Estimated by a model fitted to DFT

When hcp Tl (0001) deposited on tetragonal BaNb4O6 (001) is calculated with ML-r2SCAN+rVV10, the work of separation is 0.9 J/m². When rhombohedral KPrO2 (10-14) deposited on orthorhombic CaMnO3 (010) is calculated with ML-r2SCAN+rVV10, the work of separation is 2.3 J/m². We ran ML-r2SCAN+rVV10 on CdF2 (111) (fluorite structure) with a Ta (110) overlayer (remark: this method failed a lab check: a work of adhesion's change between two substrates) and found that its work of separation is 2 J/m². When tetragonal V3B2 (110) deposited on cubic BaSnO3 (110) is calculated with ML-r2SCAN+rVV10 (remark: this method failed a lab check: work of separation), the work of separation is 4 J/m². When hexagonal SrPd5 (0001) deposited on cubic LaPt2 (111) is calculated with ML-r2SCAN+rVV10, the work of separation is 4.4 J/m². We ran ML-r2SCAN+rVV10 on Im-3m Ta(100) on Pmmn TaNi3(001) and found that its work of separation is 4.7 J/m². When delafossite PtCoO2 (0001) deposited on fcc Co (100) is calculated with ML-r2SCAN+rVV10, the work of separation is 5.9 J/m². We ran ML-r2SCAN+rVV10 on β′-TaRu (101) deposited on fcc Cu (100) and found that its work of separation is 4 J/m². We ran ML-r2SCAN+rVV10 on hexagonal Cd (0001) deposited on rhombohedral Al2O3 (01-12) (remark: this method failed a lab check: work of separation) and found that its work of separation is 0.6 J/m². We ran ML-r2SCAN+rVV10 on bcc Ta (110) deposited on trigonal Nd2O2S (0001) (remark: this method failed a lab check: work of separation) and found that its work of separation is 1.9 J/m². We ran ML-r2SCAN+rVV10 on orthorhombic ZrGe2 (001) deposited on WC-type MoP (10-11) and found that its work of separation is 2.9 J/m². We ran ML-r2SCAN+rVV10 on Ti-terminated Ti3SiC2 (0001) (312 MAX structure) with a Ce (001) overlayer (remark: this method has passed no lab check, and failed one on pairs that react) and found that its work of separation is 2.8 J/m².